Estimates for ideal, clean interfaces

1. Cmcm ZrSi(001) on P42/mnm TiO2(101): ML-estimated r2SCAN+rVV10 (remark: this method failed a lab check: work of separation) work of separation 1.9 J/m2
2. Pbam Ca2SnO4 (010)/P2/c GdTaO4 (001): ML-estimated r2SCAN+rVV10 work of separation 1.6 J/m2
3. interface between Fe (110) and Ni2Si (101): ML-estimated r2SCAN+rVV10 (remark: this method has passed no lab check, and failed one on pairs that react) work of separation 4.6 J/m2
4. Pm-3m TmIn3(100) on P63/mmc AuSn(10-11): ML-estimated r2SCAN+rVV10 work of separation 2 J/m2
5. F-43m ZnSe (100)/P21/c ZnAs2 (100): ML-estimated r2SCAN+rVV10 work of separation 0.6 J/m2
6. P6/mmm ScB2(10-11) on P63/mmc MoTe2(0001): ML-estimated r2SCAN+rVV10 (remark: this method failed a lab check: work of separation) work of separation 0.7 J/m2
7. I-42d CuGaS2 (110)/R-3 CaPtF6 (01-12): ML-estimated r2SCAN+rVV10 work of separation 0.5 J/m2
8. Fm-3m BaO (100)/Pnma ThS2 (100): ML-estimated r2SCAN+rVV10 work of separation 0.4 J/m2
9. P21/c Ca3WO6(10-1) on R-3m RbDyO2(10-14): ML-estimated r2SCAN+rVV10 work of separation 1.1 J/m2
10. P6/mmm BaAg5(0001) on P6/mmm FeSn(10-10): ML-estimated r2SCAN+rVV10 work of separation 1.8 J/m2
11. P-3m1 Zr5Te6 (10-10)/Fm-3m Rb2PtCl6 (111): ML-estimated r2SCAN+rVV10 (remark: this method failed a lab check: work of separation) work of separation 0.6 J/m2
12. P63/mmc Ta2AlC(0001) on P63/mmc Tm(0001): ML-estimated r2SCAN+rVV10 work of separation 3.8 J/m2
13. P6/mmm NbAu2 (10-10)/Cmc21 Cs2S3 (110): ML-estimated r2SCAN+rVV10 (remark: this method failed a lab check: work of separation) work of separation 1.2 J/m2
14. I4/mcm Ta2Ni (101)/I41/a ZrGeO4 (001): ML-estimated r2SCAN+rVV10 (remark: this method failed a lab check: work of separation) work of separation 2.3 J/m2
15. R-3c LaCuO3 (01-12)/P63/mmc WSe2 (0001): ML-estimated r2SCAN+rVV10 (remark: this method failed a lab check: work of separation) work of separation 0.6 J/m2
16. Pm-3m PrHg (110)/P63/mmc Tc (10-10): ML-estimated r2SCAN+rVV10 work of separation 3.1 J/m2